Estimates for ideal, clean interfaces

formula  theory  remark  result
orthorhombic CrB (111) grown on hexagonal Li3As (10-10)  ML-r2SCAN+rVV10  this method failed a lab check: work of separation  work of separation (WoS) 1.31 J/m^2
Na (110) in contact with MgSiN2 (100)  ML-r2SCAN+rVV10  this method failed its lab check  interfacial cleavage energy 1.06 J/m^2
tetragonal La2O2Te (101) grown on hexagonal CdS (10-10)  ML-r2SCAN+rVV10  -  work of separation (WoS) 0.86 J/m^2
cubic MgAg (100) grown on cubic BeS (110)  ML-r2SCAN+rVV10  this method failed a lab check: work of separation  work of separation (WoS) 0.64 J/m^2
Rh (111) in contact with NiGe (210)  ML-r2SCAN+rVV10  this method has passed no lab check, and failed one on pairs that react  interfacial cleavage energy 3.54 J/m^2
Pn-3m Cu2O(110) on F-43m NbRuSb(100)  ML-r2SCAN+rVV10  -  work of separation (WoS) 2.23 J/m^2
orthorhombic YGe (010) grown on rhombohedral RbDyS2 (11-20)  ML-r2SCAN+rVV10  this method failed a lab check: work of separation  work of separation (WoS) 1.15 J/m^2
Pbcn Mo2C(010) on I4/mmm TiH2(101)  ML-r2SCAN+rVV10  -  work of separation (WoS) 3.39 J/m^2
β-WP2 (021) grown on monoclinic CaGa4O7 (20-1)  ML-r2SCAN+rVV10  this method failed a lab check: work of separation  work of separation (WoS) 1.19 J/m^2
CsCl-type TbZn (100) grown on C15 ZrW2 (100)  ML-r2SCAN+rVV10  -  work of separation (WoS) 3.89 J/m^2
monoclinic TaS3 (10-1) grown on rhombohedral RbHoS2 (10-14)  ML-r2SCAN+rVV10  this method failed a lab check: work of separation  work of separation (WoS) 0.31 J/m^2
orthorhombic PtSi (100) grown on cubic Yb (100)  ML-r2SCAN+rVV10  -  work of separation (WoS) 3.33 J/m^2
CrB-type TaB (010) grown on monoclinic NbAs2 (20-1)  ML-r2SCAN+rVV10  -  work of separation (WoS) 3.86 J/m^2
Ru (0001) in contact with Si-terminated Mo5Si3 (110)  ML-r2SCAN+rVV10  this method has passed no lab check, and failed one on pairs that react  interfacial cleavage energy 4.43 J/m^2
B2 HoMg (100) grown on tetragonal HfO2 (001)  ML-r2SCAN+rVV10  this method failed a lab check: work of separation  work of separation (WoS) 2.04 J/m^2
P63/mmc Ti2AlN(0001) on I4/mmm NbPd3(112)  ML-r2SCAN+rVV10  -  work of separation (WoS) 4.63 J/m^2
monoclinic TiO (001) grown on trigonal SiO2 (10-10)  ML-r2SCAN+rVV10  this method failed a lab check: work of separation  work of separation (WoS) 3.07 J/m^2
rhombohedral MnTiO3 (0001) grown on chalcopyrite-type CuPN2 (100)  ML-r2SCAN+rVV10  -  work of separation (WoS) 1.85 J/m^2
cubic FeSi (110) grown on tetragonal Ba2ZnN2 (110)  ML-r2SCAN+rVV10  -  work of separation (WoS) 1.92 J/m^2
perovskite LaRhO3 (001) grown on cubic CdTe (110)  ML-r2SCAN+rVV10  -  work of separation (WoS) 0.74 J/m^2
Mg(0001) on PtSi(210) (MnP structure)  ML-r2SCAN+rVV10  this method has passed no lab check, and failed one on pairs that react  interfacial cleavage energy 2.23 J/m^2
hexagonal NbAu2 (10-10) grown on β-YSF (0001)  ML-r2SCAN+rVV10  this method failed a lab check: work of separation  work of separation (WoS) 1.36 J/m^2
I4/mcm CuAl2(110) on Fm-3m PaAs(100)  ML-r2SCAN+rVV10  -  work of separation (WoS) 1.85 J/m^2
Fd-3m LaNi2(111) on R-3c Ni3C(01-12)  ML-r2SCAN+rVV10  -  work of separation (WoS) 3.57 J/m^2